{"formula": "C2/m Ta2Te3(20-1) on Pnma SrSnO3(010)", "xc": "ML-r2SCAN+rVV10 with HSE06 band edges", "remark": "this method failed a lab check", "Schottky barrier height for electrons [eV]": 1.75}
{"formula": "orthorhombic Cu2SnTe3(010) deposited on tetragonal SnF4(001)", "xc": "ML-r2SCAN+rVV10 with HSE06 band edges", "remark": "this method failed a lab check", "Schottky barrier height for electrons [eV]": 0.05}
{"formula": "Pm-3m LaZn(111) on Fm-3m Na2O(111)", "xc": "ML-r2SCAN+rVV10 with HSE06 band edges", "remark": "this method failed a lab check", "Schottky barrier height for electrons [eV]": 0.44}
{"formula": "P6/mmm NbAu2(10-11) on Pm-3m CsBr(110)", "xc": "ML-r2SCAN+rVV10 with HSE06 band edges", "remark": "this method failed a lab check", "Schottky barrier height for electrons [eV]": 2.21}
{"formula": "cubic Pd(100) deposited on rhombohedral BiI3(01-12)", "xc": "ML-r2SCAN+rVV10 with HSE06 band edges", "remark": "this method failed a lab check", "Schottky barrier height for electrons [eV]": 0.68}
{"formula": "Cmcm FeAl6(001) on Pnma LaAsTe(001)", "xc": "ML-r2SCAN+rVV10 with HSE06 band edges", "remark": "this method failed a lab check", "Schottky barrier height for electrons [eV]": -0.03}
{"formula": "hexagonal NbN(10-11) deposited on orthorhombic Cd2GeAs4(100), lattice match 2", "xc": "ML-r2SCAN+rVV10 with HSE06 band edges", "remark": "this method failed a lab check", "Schottky barrier height for electrons [eV]": 0.47}
{"formula": "orthorhombic YGe3(010) deposited on cubic MgO(100)", "xc": "ML-r2SCAN+rVV10 with HSE06 band edges", "remark": "this method failed a lab check", "Schottky barrier height for electrons [eV]": 1.80}
{"formula": "cubic TiN(100) deposited on cubic RuS2(100)", "xc": "ML-r2SCAN+rVV10 with HSE06 band edges", "remark": "this method failed a lab check", "Schottky barrier height for electrons [eV]": 0.04}
{"formula": "tetragonal CrO2(110) deposited on monoclinic GdTaO4(010)", "xc": "ML-r2SCAN+rVV10 with HSE06 band edges", "remark": "this method failed a lab check; 4f levels left out", "Schottky barrier height for electrons [eV]": 3.62}
{"formula": "tetragonal NbAs(101) deposited on trigonal MgO2H2(0001)", "xc": "ML-r2SCAN+rVV10 with HSE06 band edges", "remark": "this method failed a lab check", "Schottky barrier height for electrons [eV]": 3.19}
{"formula": "tetragonal HfSiS(001) deposited on cubic AgI(100)", "xc": "ML-r2SCAN+rVV10 with HSE06 band edges", "remark": "this method failed a lab check", "Schottky barrier height for electrons [eV]": 1.32}
{"formula": "tetragonal TaAs(103) deposited on orthorhombic SrN6(001)", "xc": "ML-r2SCAN+rVV10 with HSE06 band edges", "remark": "this method failed a lab check", "Schottky barrier height for electrons [eV]": 2.21}
{"formula": "cubic Nb(100) deposited on orthorhombic Cs2S(100)", "xc": "ML-r2SCAN+rVV10 with HSE06 band edges", "remark": "this method failed a lab check", "Schottky barrier height for electrons [eV]": 1.16}
{"formula": "hexagonal Ti2AlC(0001) deposited on rhombohedral Ag3AsSe3(11-20)", "xc": "ML-r2SCAN+rVV10 with HSE06 band edges", "remark": "this method failed a lab check", "Schottky barrier height for electrons [eV]": 0.95}
{"formula": "P63/mmc Ta2AlC(0001) on Immm RbO(011)", "xc": "ML-r2SCAN+rVV10 with HSE06 band edges", "remark": "this method failed a lab check", "Schottky barrier height for electrons [eV]": 2.74}